formula & method & remark & predicted electronic gap not counting tail states [eV] \\
\hline
amorphous Si19Sb9Te72 & ML-r2SCAN+D3 & a learned potential made the glass & 1.16 \\